ML-r2SCAN+D3 gives glassy Se-Ge-Sb-Te (35 at.% Ge, 15 at.% Sb and 13 at.% Te, balance Se) (remark: a learned potential made the glass) an energy of formation of -0.1 eV atom⁻¹.
ML-r2SCAN+rVV10 with HSE06 band edges predicts that Au(001) deposited on LaPO₄(010) has an n-type Schottky barrier of 4.3 eV.
ML-r²SCAN gives a (110)-oriented surface of Cs₂InS₄Sc (Imma) a surface energy of 0.3 J/m².
ML-r2SCAN with HSE06 band edges gives a Zn monovacancy in O₂TeZn₃ (Cc) (remark: further charges may be stable) a charge-state transition level (0/−) referenced to the VBM of 0.4 eV.
ML-r2SCAN on a learned potential's paths gives La vacancy migration in GeLaP₃ (P2₁/c) (ion charge: 3, path: the easiest) a migration barrier of 1.6 eV.
ML-r2SCAN+rVV10 gives the (101) surface of Ca2Ac3BiO8 (P21/c) a valence band maximum below the vacuum level of 4.0 eV.
ML-r2SCAN+rVV10 predicts that Ga₂Ni₆Sb₆Se₁₇ (P3̄m1) has a heat of formation of -0.4 eV atom⁻¹.
ML-r2SCAN+rVV10 gives a neutral Te monovacancy in Ge₂Si₂Sr₃Te (I4̄2m) (Te-rich regime) a formation enthalpy of 3.8 eV.
ML-r²SCAN gives O₆SiZr₂ (P1̄) an electron effective mass of 4 m₀.
an ML model of a dielectric-dependent hybrid with spin–orbit coupling gives AgTaO3/Sr0.5Pb0.5Zr0.75Sn0.25O3 on PbSnO3(001) (remark: this method failed a lab check) a CBO (Sr₀.₅Pb₀.₅Zr₀.₇₅Sn₀.₂₅O₃ − AgTaO₃) of 1.3 eV.
ML-r2SCAN+rVV10 gives cubic C(110) deposited on tetragonal MoSi₂(001) (remark: this method failed a lab check) a work of separation W_sep of 4.2 J/m².
ML-r²SCAN gives amorphous Si71La17Ta12 oxide (remark: a learned potential made the glass) an energy of formation of -3.1 eV atom⁻¹.